VY8 (space group I4/mmm) was studied in ML-DFT (r2SCAN), where its formation energy per atom equals 0.1 eV atom⁻¹.
Within ML-DFT (r2SCAN), rhombohedral MgTh3C4(01-18) (space group #166) is found to have a WF of 3.0 eV.